Estimates only: a machine-learned model predicted what each named method would give, and no value below is a calculation or measurement. Some random noise has been added.

At the surrogate HSE06 level, the trap binding energy (last interstitial only, all species neutral, positive if trapped) for Si (silicon) containing the Nb_i defect attached to the dopant-decorated vacancy N2V is 2.2 eV.
The binding energy (positive means attraction) for neutral pair from neutral constituents for a complex of an interstitial Hf atom and an interstitial H atom in cuprite Cu₂O, according to surrogate HSE06, is about 1.3 eV.
Surrogate HSE06 | a complex of an Y atom occupying a Si lattice site and a vanadium atom occupying a Ge lattice site in zinc-blende SiGe (F-43m, compositionally ordered alloy) | binding energy of the complex (neutral defects, energy cost of separating the pair) | 3.07 eV
Based on surrogate HSE06, the binding energy E_b (neutral defects, positive means attraction) for Zn on Si's site next to interstitial Al in α-quartz SiO2 (P3221) is estimated at 9.96 eV.
The surrogate r²SCAN segregation energy per dopant atom for the Ni interstitial at the interface of Si(110) with an overlayer of NiGe (remark: an idealized interface) is -1.8 eV.
When a Sc_{i}-Pt_{Y} pair in C-type Y2O3 is treated with surrogate HSE06, the binding energy (positive if they attract) (between neutral defects) is about 5.19 eV.
The surrogate HSE06 result for the binding energy (positive if they attract) (between neutral defects) of a barium atom occupying an aluminum lattice site next to a bismuth atom occupying a nitrogen lattice site in wurtzite aluminum nitride (P63mc, No. 186) is 0.67 eV.
This section concerns the NiAl(110)/anti-CdI2-structured Ta₂C(011̄2) stack with Cr at 5.9 atoms per nm² between the layers (remark: not checked against measurements), whose work of separation (relaxed, with the impurity staying on whichever surface gives the lower energy) in surrogate r²SCAN is about 3.49 J m⁻².
With exchange and correlation described by surrogate HSE06, the binding energy (positive if they attract) (between neutral defects) for Ti on Si's site next to interstitial F in diamond cubic Si (Fd-3m) is about 1.7 eV.
The surrogate HSE06 value of the association energy for neutral pair from neutral constituents (energy released on pairing) for Fe on Si's site next to P on Si's site in zinc-blende SiGe (F-43m, an ordered alloy) is 1.7 eV.
Within surrogate HSE06, the pair binding energy (energy cost of separating the pair) for neutral defects for a substitutional lanthanum impurity at the germanium site complexed with a substitutional yttrium impurity at the silicon site in zinc-blende SiGe (an ordered alloy) comes to about 2.7 eV.
The binding energy of the complex (isolated defects minus complex) for neutral pair from neutral constituents obtained with surrogate HSE06 for the hafnium-fluorine pair (Hf(Ce)–F(i)) in ceria (cerium(IV) oxide) is about 2.88 eV.
